Surrogate-model predictions

formula, method, remark, result
R-3m HgIn(10-14) on Pmc21 InGaN2(100) [wurtzite (11-20)], surrogate r2SCAN+rVV10, this method failed a lab check: work of separation, work of separation (WoS) 1.5 J/m2
C2/m TaSb2(10-1) on P63/mmc Ru(0001), surrogate r2SCAN+rVV10, -, work of separation (WoS) 2.45 J/m2
R-3m SrSn2As2(0001) on F-43m InAs(110), surrogate r2SCAN+rVV10, this method failed a lab check: work of separation, work of separation (WoS) 0.38 J/m2
hexagonal Ni3N(11-21) on a hexagonal Hf(10-11) substrate, surrogate r2SCAN+rVV10, -, work of separation (WoS) 5.94 J/m2
fcc Pd(111) on a bcc Mo(111) substrate, surrogate r2SCAN+rVV10, -, work of separation (WoS) 4.58 J/m2
cubic AlP(110) on a tetragonal BiOI(001) substrate, surrogate r2SCAN+rVV10, -, work of separation (WoS) 0.18 J/m2
polar orthorhombic hafnia-type HfO2(110) with a Be(0001) overlayer, surrogate r2SCAN+rVV10, this method failed a lab check: a work of adhesion's change between two substrates, interfacial cleavage energy 1.57 J/m2
Ni2Si(101) with a Mo(110) overlayer, surrogate r2SCAN+rVV10, "this method has passed no lab check, and failed one on pairs that react", interfacial cleavage energy 4.64 J/m2
cubic SrHg(100) on a hexagonal LaSeF(10-10) substrate, surrogate r2SCAN+rVV10, this method failed a lab check: work of separation, work of separation (WoS) 0.72 J/m2
cubic Ge(110) on a monoclinic La2Si2O7(011) substrate, surrogate r2SCAN+rVV10, -, work of separation (WoS) 0.6 J/m2
L12 NbRh3(110) on a hexagonal WC(11-20) substrate, surrogate r2SCAN+rVV10, -, work of separation (WoS) 4.88 J/m2
tetragonal Sn(101) on an orthorhombic antiperovskite Ca3AsN(110) substrate, surrogate r2SCAN+rVV10, this method failed a lab check: work of separation, work of separation (WoS) 1.18 J/m2
MoB2(01−12) with a Rh(111) overlayer, surrogate r2SCAN+rVV10, "this method has passed no lab check, and failed one on pairs that react", interfacial cleavage energy 4.34 J/m2
cubic TmAu(111) on a rock-salt PaN(100) substrate, surrogate r2SCAN+rVV10, -, work of separation (WoS) 2.11 J/m2
cubic Cs2PtCl6(100) on an orthorhombic K2S3(010) substrate, surrogate r2SCAN+rVV10, -, work of separation (WoS) 0.42 J/m2
C40 TaGe2(0001) on a cubic CuI(110) substrate, surrogate r2SCAN+rVV10, this method failed a lab check: work of separation, work of separation (WoS) 1.15 J/m2
L12 NbIr3(110) on a monoclinic Hf2Te(001) substrate, surrogate r2SCAN+rVV10, -, work of separation (WoS) 3.3 J/m2
cubic Rb2O(111) on an orthorhombic RbO(011) substrate, surrogate r2SCAN+rVV10, -, work of separation (WoS) 0.21 J/m2
I-42d CdSnAs2(100) on F-43m CdS(110), surrogate r2SCAN+rVV10, -, work of separation (WoS) 0.48 J/m2
oP10-CrB4(101) on a chalcopyrite CaGeN2(001) substrate, surrogate r2SCAN+rVV10, this method failed a lab check: work of separation, work of separation (WoS) 3.1 J/m2
hexagonal TiB2(10-11) on a hexagonal HfB2(0001) substrate, surrogate r2SCAN+rVV10, -, work of separation (WoS) 4.9 J/m2
Cmcm ScGe(111) on P-3m1 SrMg2As2(10-11), surrogate r2SCAN+rVV10, this method failed a lab check: work of separation, work of separation (WoS) 0.9 J/m2
I4/mcm Fe2B(211) on Pm-3m VRh3(100), surrogate r2SCAN+rVV10, -, work of separation (WoS) 5.13 J/m2
AlB2-type YSi2(10-10) on a cubic CsCl(100) substrate, surrogate r2SCAN+rVV10, this method failed a lab check: work of separation, work of separation (WoS) 0.42 J/m2